{"compound": "NaMnMoO₅", "space_group": "Cm", "method": "ML-r2SCAN+U", "remark": "without LO-TO splitting", "highest zone-center phonon frequency [cm⁻¹]": 926}
{"compound": "Mg₁₄MnCrO₁₆", "space_group": "P4/mmm", "method": "ML-r2SCAN+U", "remark": "without LO-TO splitting", "highest zone-center phonon frequency [cm⁻¹]": 636}